Machine-learning estimates, not calculations

Q: What does surrogate HSE06 give for As on Al's site next to a vacancy of O in sapphire (Al2O3) (remark: shallow levels aren't counted)?
A: The 0/-1 charge-state transition energy above the VBM is 5.72 eV.

Q: What does surrogate HSE06 hybrid DFT give for Lu substituting for Hf adjacent to a vanadium interstitial in monoclinic HfO$_{2}$ [P2$_{1}$/c]?
A: The binding energy (positive if they attract) (between neutral defects) is 3.97 eV.

Task: estimate the surrogate HSE06 result for germanium on the zirconium site paired with indium in place of one zirconium atom in baddeleyite (ZrO2) (remark: shallow levels aren't counted).
Answer: CBM-referenced depth of ε(+1/0) 4.68 eV

Task: estimate the ML-estimated HSE06 hybrid DFT result for a pair made of Si-site Ti and vanadium in an interstitial position in 4H-silicon carbide [P63mc] (remark: shallow levels aren't counted).
Answer: (+2/+1) level's depth below the conduction band minimum 1.89 eV